Output of a DFT surrogate (not simulated directly).

Task: estimate the ML-DD-RSH-CAM result for O vacancy in Mg6TiO8 [Fm-3m] (remark: further charges may be stable).
Answer: ε(+1/0) − Ev 5.31 eV

Task: estimate the ML-r2SCAN with HSE06 band edges result for Ho substituting for Ca in Ba3CaSi2 [No. 72] (remark: further charges may be stable; 4f levels left out).
Answer: ε(+1/0) − Ev 0.33 eV

Q: What does ML-hybrid DFT (HSE06) give for V on Li's site in Li8PbO6 [R-3] (remark: further charges may be stable)?
A: The ε(+1/0) − Ev is 3.32 eV.

Task: estimate the ML-r2SCAN with HSE06 band edges result for interstitial Mg in Mg2SiO4 [Pnma] (remark: further charges may be stable).
Answer: ε(+1/0) − Ev 6.43 eV

Q: What does ML-hybrid DFT (HSE06) give for a H interstitial in MgPO4·H2O [No. 2] (remark: further charges may be stable)?
A: The ε(+1/0) − Ev is 4.32 eV.

Task: estimate the ML-r2SCAN with HSE06 band edges result for Sb on Ge's site in Ca2GeO4 [Pnma] (remark: further charges may be stable).
Answer: ε(+1/0) − Ev 3.50 eV

Task: estimate the ML-DD-RSH-CAM result for interstitial W in N (elemental nitrogen) [No. 227] (remark: further charges may be stable).
Answer: ε(+1/0) − Ev 4.74 eV

Task: estimate the ML-hybrid DFT (HSE06) result for O substituting for Te in Cd4Fe6Te13 [No. 217] (remark: further charges may be stable).
Answer: ε(+1/0) − Ev 0.09 eV